# ML estimates for known or invented materials (not calculations)

Ba0.5Ca0.5HfO3/Y0.5Bi0.5ScO3 on BaZr0.25Ti0.75O3(001)
functional: an ML model of a dielectric-dependent hybrid + SOC
remark: this method failed a lab check
CBO (Y<sub>0.5</sub>Bi<sub>0.5</sub>ScO<sub>3</sub> − Ba<sub>0.5</sub>Ca<sub>0.5</sub>HfO<sub>3</sub>): -0.40 eV